Estimates, from a fitted model

For each compound: ML-estimated thermal conductivity [W/(m K)]; ML-estimated formation enthalpy [eV/atom]; ML-estimated shear modulus [GPa]; ML-estimated volume per atom V₀ [Å³]
NaDy(MoO4)2 = 2.77, -2.5, 31.9, 13.57
Zr0.76Y0.24O1.926 = 2.26, -3.8, 86, 12.04
Li2La2Al2Ge2O11 = 3.40, -3.0, 69, 11.37
K3Hg4B7O14 (P3121, trigonal) = 1.64, -2.1, 16.2, 14.35
Li3SmSb2 = 2.20, -0.9, 33.7, 21.7
C0.97O0.03 = 220, -0.03, 135, 8.11
LaNi4CuAs3 = 10.3, -0.61, 54, 15.15
Fe0.38Pt0.0074Mn0.7326Cu1.88BO5 = 3.39, -1.6, 44.5, 10.40